# ML estimates for possibly hypothetical materials (not first-principles results)

Pt3In/GaN(10-10) metal-semiconductor junction
functional: ML-r2SCAN with HSE06 band edges
remark: this method failed a lab check
electron Schottky barrier: 1.51 eV

CaMg2 on Si(111)
functional: ML-r2SCAN with HSE06 band edges
remark: this method failed a lab check
electron Schottky barrier: 0.39 eV

Pd3B on SiGe(001)
functional: ML-r2SCAN with HSE06 band edges
remark: this method failed a lab check
electron Schottky barrier: 0.74 eV

EuSi2/Ga2AsP(110) metal-semiconductor junction
functional: ML-r2SCAN with HSE06 band edges
remark: this method failed a lab check
electron Schottky barrier: 1.09 eV

TaNi2Ga on AlSb(001)
functional: ML-r2SCAN with HSE06 band edges
remark: this method failed a lab check
electron Schottky barrier: 0.96 eV

AuSn/β-Ga2O3(001) metal-semiconductor junction
functional: ML-r2SCAN with HSE06 band edges
remark: this method failed a lab check
electron Schottky barrier: 0.93 eV

TiGa3/H-terminated diamond(100) metal-semiconductor junction
functional: ML-r2SCAN with HSE06 band edges
remark: this method failed a lab check
electron Schottky barrier: 4.91 eV

Ti2Cu3/ZnO(0001) metal-semiconductor junction
functional: ML-r2SCAN with HSE06 band edges
remark: this method failed a lab check
electron Schottky barrier: -0.70 eV

ZrW2/β-Ga2O3(100) metal-semiconductor junction
functional: ML-r2SCAN with HSE06 band edges
remark: this method failed a lab check
electron Schottky barrier: 0.23 eV

LaPd5/GaSb(110) metal-semiconductor junction
functional: ML-r2SCAN with HSE06 band edges
remark: this method failed a lab check
electron Schottky barrier: 0.41 eV

Mg2Cu/H-terminated diamond(110) metal-semiconductor junction
functional: ML-r2SCAN with HSE06 band edges
remark: this method failed a lab check
electron Schottky barrier: 4.73 eV

Rh2Sn on 6H-SiC(0001)
functional: ML-r2SCAN with HSE06 band edges
remark: this method failed a lab check
electron Schottky barrier: 1.19 eV